Estimates for ideal, clean interfaces

Calculations on hexagonal CaIn2P2 (10-10) grown on cubic NaBr (100) with ML-r²SCAN+rVV10 yield an ideal work of separation of 0.4 J/m2. Calculations on rhombohedral NaScO2 (10-14) grown on cubic GeTe (110) with ML-r²SCAN+rVV10 yield an ideal work of separation of 0.4 J/m2. With ML-r²SCAN+rVV10, we obtain for Cu(111) on AlN(10−10) (wurtzite structure) (remark: this method failed its lab check) an ideal work of separation of 2.1 J/m2. Calculations on tetragonal Hf3Te2 (001) grown on tetragonal Nb3Si (100) with ML-r²SCAN+rVV10 yield an ideal work of separation of 1.5 J/m2. With ML-r²SCAN+rVV10, we obtain for tetragonal MoSi2 (101) grown on tetragonal CuGaS2 (101) (remark: this method failed a lab check: work of separation) an ideal work of separation of 1.5 J/m2. With ML-r²SCAN+rVV10, we obtain for tetragonal Bi2O2Se (103) grown on trigonal Ge2Sb2Te5 (0001) an ideal work of separation of 0.4 J/m2. Calculations on tetragonal AgAlTe2 (101) grown on cubic BeSe (110) with ML-r²SCAN+rVV10 yield an ideal work of separation of 0.2 J/m2. Calculations on I4/mcm Hf2Si(211) on Im-3m Li(110) with ML-r²SCAN+rVV10 yield an ideal work of separation of 1.9 J/m2. With ML-r²SCAN+rVV10, we obtain for the Al (001)/SnO (001) (litharge structure) interface (remark: this method failed a lab check: a work of adhesion's change between two substrates) an ideal work of separation of 0.5 J/m2. With ML-r²SCAN+rVV10, we obtain for cubic TbZn (111) grown on cubic PrH2 (111) an ideal work of separation of 1.9 J/m2. With ML-r²SCAN+rVV10, we obtain for the Be (0001)/Ta-terminated TaN (0001) (tungsten carbide structure) interface (remark: this method has passed no lab check, and failed one on pairs that react) an ideal work of separation of 5 J/m2. Calculations on P42/mnm CoF2(100) on R-3c AlF3(01-12) with ML-r²SCAN+rVV10 yield an ideal work of separation of 1.4 J/m2.